{"compound": "SbOCl", "space_group": "R-3m", "method": "ML-r²SCAN+rVV10", "estimated band gap volume deformation potential [eV]": 0.98}
{"compound": "Zn3SV2(PO4)6", "space_group": "P1", "method": "ML-r²SCAN+U", "separation of the two highest valence bands in the VBM spin channel [eV]": 0.081}
{"compound": "Rh(001)/tungsten carbide-type MoC(10−10) interface", "method": "ML-r²SCAN+rVV10", "equilibrium interface separation d_eq [Å]": 1.58}
{"compound": "K2CdPH", "space_group": "P21/m", "method": "ML-r²SCAN with spin–orbit coupling", "bandgap (r2SCAN, SOC included) [eV]": 1.92}
{"compound": "VSi4TcAgSn", "space_group": "C2/m", "method": "ML-DFT-r2SCAN", "cohesion energy [eV/atom]": 4.58}
{"compound": "CaCu4Al2", "space_group": "I4/mmm", "method": "ML-DFT-r2SCAN", "magnetic moment [μB per atom]": 0.000}
{"compound": "a-Hf41Ta6Se53", "method": "ML-r²SCAN+rVV10", "remark": "a learned potential made the glass", "mean bond length ⟨d⟩ [Å]": 2.692}
{"compound": "Ir2AgZn6Al", "space_group": "R-3m", "method": "ML-r²SCAN+rVV10", "density [g/cc]": 10.2}
{"compound": "FeCa2P", "space_group": "C2/m", "method": "ML-r²SCAN+rVV10", "energy of the lowest non-ferromagnetic order relative to the ferromagnetic state [meV per magnetic atom]": -34}
{"compound": "BiCrS2", "space_group": "R-3m", "method": "ML-DFT-r2SCAN", "Young's modulus [GPa]": 68}
{"compound": "neodymium monoselenide", "space_group": "Fm-3m", "method": "ML-DFT-r2SCAN", "density [g/cc]": 6.91}
{"compound": "BaCoAl6", "space_group": "P4/mmm", "method": "ML-DFT-r2SCAN", "ε_2 at 633 nm": 18.0}